Values estimated by a neural network for known or invented materials (not simulated directly)

Crystal  Functional  Interfacial dipole [eV]
beryllium sulfide (110)/disilicon dinitride oxide (100) junction, lattice match 2  ML-r2SCAN+rVV10  -3.28
gallium fluoride (01$\bar{1}$2)/calcium tungstate (101) junction  ML-r2SCAN+rVV10  2.45
ruthenium(0001)/beryllium telluride (110) junction  ML-r2SCAN+rVV10  0.97
aluminum fluoride (10$\bar{1}$4)/cubic lanthanum oxide (110) junction  ML-r2SCAN+rVV10  3.81
hafnium nitride (100)/AgLaOS(001) junction  ML-r2SCAN+rVV10  -0.99
MgB$_9$N(10$\bar{1}$1)/tungsten disulfide (0001) junction, lattice match 2  ML-r2SCAN+rVV10  0.15
I4/mmm HfH2(112) on Pnma Sb2S3(101), fit 3  ML-r2SCAN+rVV10  -1.80
F-43m CdTe(110) on C2/m ZnV2O6(001)  ML-r2SCAN+rVV10  -0.06
Fm-3m NiSi2(111) on R-3m LiCoO2(10-14)  ML-r2SCAN+rVV10  0.85
zirconium trialuminide (101)/AlInP$_2$(100) [zincblende (110)] junction  ML-r2SCAN+rVV10  -0.36
tetragonal hafnium oxide (001)/aluminum phosphide (111)A junction  ML-r2SCAN+rVV10  -0.48
C2/c ZrMo2O8(001) on C2/m Al2O3(100)  ML-r2SCAN+rVV10  0.14
calcium selenide (100)/indium monoselenide (0001) (P6$_3$/mmc) junction  ML-r2SCAN+rVV10  -0.08
strontium sulfide (100)/zinc oxide (11$\bar{2}$0) junction  ML-r2SCAN+rVV10  -1.25
ruthenium diantimonide (101)/copper gallium sulfide (110) junction  ML-r2SCAN+rVV10  -0.52
manganese antimonide (10$\bar{1}$0)/AlGa$_3$N$_4$(010) [wurtzite (11-20)] junction  ML-r2SCAN+rVV10  0.29
tungsten ditelluride (001)/Ca$_3$GeO(121) junction  ML-r2SCAN+rVV10  2.20
zirconium silicate (100)/La$_3$TaO$_7$(001) junction  ML-r2SCAN+rVV10  1.34
R-3m PdCoO2(0001) on R-3m NaYS2(0001)  ML-r2SCAN+rVV10  3.56
discandium carbide (0001)/magnesium aluminate (111) junction  ML-r2SCAN+rVV10  3.92
cubic hafnium oxide (110)/RbSmSe$_2$(11$\bar{2}$0) junction  ML-r2SCAN+rVV10  -0.38
bismuth telluride (0001)/tellurium dioxide (110) junction, lattice match 4  ML-r2SCAN+rVV10  -0.03
AlGaN$_2$(100) [wurtzite (11-20)]/silver thioarsenate (010) junction  ML-r2SCAN+rVV10  -0.32
indium monoselenide (0001) (P$\bar{6}$m2)/strontium nitride bromide (0001) junction, lattice match 2  ML-r2SCAN+rVV10  0.17
holmium arsenide (100)/tungsten diselenide (0001) junction, lattice match 2  ML-r2SCAN+rVV10  -0.02
Pnma SrHfO3(001) on Fm-3m CaO(100)  ML-r2SCAN+rVV10  1.38
Pt$_2$Ge$_3$(001)/Cu$_2$CdSiSe$_4$(010) junction  ML-r2SCAN+rVV10  0.14
lithium oxide (111)/cubic zinc sulfide (110) junction  ML-r2SCAN+rVV10  -1.21
lithium antimonide (100)/Na$_2$HgO$_2$(110) junction  ML-r2SCAN+rVV10  -0.11
orthorhombic strontium zirconate (010)/cubic cadmium sulfide (110) junction  ML-r2SCAN+rVV10  -1.31
strontium carbonate (100)/cesium chloride (110) junction  ML-r2SCAN+rVV10  0.87
orthorhombic barium titanate (010)/Hf$_2$N$_2$S(0001) junction, lattice match 2  ML-r2SCAN+rVV10  -1.38